Surrogate-model predictions

compound & theory & remark & work of separation [J/m²] \\
\hline
Pb(100) [Fm$\bar{3}$m] on top of Cu$_{2}$HgSiTe$_{4}$(103) [I$\bar{4}$2m] & ML-r2SCAN+rVV10 & this method failed a lab check: work of separation & 0.6 \\
PtAl(111) [P2$_{1}$3] on top of YB$_{4}$(100) [P4/mbm] & ML-r2SCAN+rVV10 & - & 3.3 \\
Ag$_{2}$F(10$\bar{1}$0) [P$\bar{3}$m1] on top of LaLuO$_{3}$(100) [Pnma] & ML-r2SCAN+rVV10 & this method failed a lab check: work of separation & 1.5 \\
CoSi$_{2}$(110) [Fm$\bar{3}$m] on top of Ti$_{2}$O(0001) [P$\bar{3}$m1] & ML-r2SCAN+rVV10 & - & 5 \\